Machine-learning estimates, not calculations

## hexagonal BN, H_i-Li_i pair
surrogate HSE06 results
binding energy (attraction positive) for H_i(-1) + Li_i(+1) → H_i–Li_i(0): 2.05 eV

## monoclinic HfO2, substitutional As on the Hf site with Ba at a site normally held by Hf as its nearest neighbour
ML-predicted HSE06 results
binding energy of the complex formed via As_Hf(-1) + Ba_Hf(-2) → As_Hf–Ba_Hf(-3): 0.27 eV

## alpha-Ge, interstitial K immediately neighbouring a single N atom replacing Ge
ML-HSE06 results
binding energy (positive if they attract) (between neutral defects): 1.39 eV

## Hf0.5Zr0.5O2 in hafnia's polar orthorhombic form, with Hf and Zr in alternate (001) planes, Al on Zr's site next to a vacancy of Zr
surrogate HSE06 results
energy released by the reaction Al_Zr(0) + v_Zr(0) → Al_Zr–v_Zr(0): 1.13 eV